{"compound": "InTaTeO6", "space_group": "P-31c", "method": "ML-HSE", "high-frequency relative permittivity": 4.81}
{"compound": "Cu3Ag9BSe9", "space_group": "Pna21", "method": "ML-HSE", "predicted band gap Eg [eV]": 0.00}